ML estimates for known or invented materials (not calculations):

Calculations on amorphous Zr68B21N11 with ML-r2SCAN (remark: a learned potential made the glass) yield a formation energy of -0.49 eV/atom.

With ML-r2SCAN+rVV10, we obtain for Y0.67Lu0.14La0.11Ta0.08O1.58 glass (remark: a learned potential made the glass) a formation energy of -3.75 eV/atom.

With ML-r2SCAN, we obtain for glassy B10Fe86Zr4 (remark: a learned potential made the glass) a formation energy of 0.08 eV/atom.

Calculations on Zn0.64Si0.2Al0.11In0.05O1.28 glass with ML-r2SCAN+rVV10 (remark: a learned potential made the glass) yield a formation energy of -2.14 eV/atom.

With ML-r2SCAN, we obtain for glassy Al21W79 (remark: a learned potential made the glass) a formation energy of 0.30 eV/atom.

Calculations on amorphous Ge28As13Si15Se44 with ML-r2SCAN+rVV10 (remark: a learned potential made the glass) yield a formation energy of -0.15 eV/atom.

With ML-r2SCAN+rVV10, we obtain for Ge48Sb17Se35 glass (remark: a learned potential made the glass) a formation energy of -0.02 eV/atom.

Calculations on Ti0.4Zr0.35Nb0.25O2.125 glass with ML-r2SCAN+rVV10 (remark: a learned potential made the glass) yield a formation energy of -3.31 eV/atom.

Calculations on amorphous Sb42In19Se39 with ML-r2SCAN+rVV10 (remark: a learned potential made the glass) yield a formation energy of -0.21 eV/atom.

With ML-r2SCAN+rVV10, we obtain for Zr0.39La0.28Hf0.21Sr0.12O1.74 glass (remark: a learned potential made the glass) a formation energy of -3.69 eV/atom.

With ML-r2SCAN+rVV10, we obtain for amorphous Al65Hf30Zr5 oxide (remark: a learned potential made the glass) a formation energy of -3.41 eV/atom.

Calculations on glassy Fe84P7Zr9 with ML-r2SCAN (remark: a learned potential made the glass) yield a formation energy of -0.01 eV/atom.